- Ca2RhZn3 (R-3m), (01-12) surface: ML-r²SCAN work function 2.9 eV
- BiAlGa(10$\bar{1}$) surface (No. 11): ML-r²SCAN surface energy 0.3 J/m^2